Approximate values from a learned model (not first-principles results)

[ML-r2SCAN with HSE06 band edges] Al7GaN8 (P-421m), N vacancy (remark: further charges may be stable): (1+/0) CTL above the VBM = 4.02 eV
[ML-HSE06] Ba3GeS4 (No. 217): estimated band gap Eg = 2.70 eV
[ML-r2SCAN] CaRu on amorphous SiO2 (remark: a learned potential made the glass): work of separation W_sep without relaxation = 2.09 J/m2
[ML-r2SCAN] ScSb3Te3Se3 (R-3m) (remark: without LO-TO splitting): highest phonon wavenumber at q = 0 (without LO–TO splitting) = 240 cm⁻¹
[ML-r2SCAN on a learned potential's paths] RaSnSi3O9 (No. 188), interstitial Ra (Ra_i) diffusion, ion charge: 2, path: the easiest: migration barrier Em = 2.72 eV
[ML-r2SCAN with HSE06 band edges] Hf5Si3/6H-SiC(000-1) (remark: this method failed a lab check): electron Schottky barrier = 0.83 eV
[ML-r2SCAN] Ca3LaAlN4 (R3c): estimated band gap Eg = 1.67 eV
[ML-r2SCAN] K3Yb2AcO6 (No. 156): me* = 27.6 m0
[ML-r2SCAN] a-HfO2 with a crystalline TaWN2 overlayer, with 7 O/nm² at the interface (remark: a learned potential made the glass): work of separation W_sep without relaxation = 4.32 J/m2
[ML-r2SCAN+rVV10] (11-20) Pd5Zn5Si surface (No. 156): specific surface energy = 1.48 J/m2
[an ML model of a dielectric-dependent hybrid + SOC] YInO3/Sr0.5Ba0.5HfO3 heterostructure, strained to PbHfO3 (001) (remark: this method failed a lab check): conduction band lineup (second layer measured from the first layer) = 0.79 eV
[ML-r2SCAN with HSE06 band edges] Mg2SiO4 (Pnma), Al on Mg's site (remark: further charges may be stable): (1+/0) CTL above the VBM = 6.49 eV
[ML-r2SCAN with HSE06 band edges] BeCo/ZnO(000-1) (remark: this method failed a lab check): electron Schottky barrier = 0.02 eV
[ML-HSE06] (0 1 0) CuAuF5 surface (No. 2), from the bulk band edges: ionization energy = 9.41 eV
[ML-r2SCAN with HSE06 band edges] Na3Li3InBiF12 (No. 2), point defect F_i (remark: further charges may be stable): (0/1-) CTL above the VBM = 1.62 eV
[an ML model of a dielectric-dependent hybrid + SOC] Y0.5La0.5ScO3/LaIn0.5Al0.5O3 heterostructure, strained to K0.5Ag0.5TaO3 (001) (remark: this method failed a lab check): valence band lineup (first layer measured from the second layer) = 0.08 eV